Estimated by a model fitted to DFT

Q: What does ML-predicted r²SCAN+rVV10 give for cubic MgO(100)/cubic InSb(100)?
A: The interface separation energy is 0.42 J m-2.

Q: What does ML-predicted r²SCAN+rVV10 give for rhombohedral Sr3V2O8(0001)/tetragonal CuInS2(103)?
A: The interface separation energy is 0.73 J m-2.